formula	space group	functional	remark	result
MgBaSrP₂	Cmc2₁, #36	ML-r2SCAN meta-GGA	-	bulk modulus B 43.1 GPa
Pnma FeB(001) on Fddd Sc2Te3(001), fit 2	-	ML-r²SCAN+rVV10 with HSE06 band edges	this method failed a lab check	n-type Schottky barrier height 0.21 eV